Output of a DFT surrogate

[ML-r2SCAN] ScFePd6(104) (P4/mmm, No. 123): electron work function = 4.59 eV